Nd₂Nb₂O₇Cl₂ (C2/m) by ML-r²SCAN -> highest LO frequency of the IR-active modes 915 cm⁻¹